Estimates for ideal, clean interfaces

surrogate r²SCAN+rVV10 predicts that Fm-3m Th(111) on Fd-3m YIr2(110) has a work of separation of 4.18 J/m². surrogate r²SCAN+rVV10 predicts that SrPd₂(111) with a LaSn₃(110) overlayer has a work of separation of 2.06 J/m².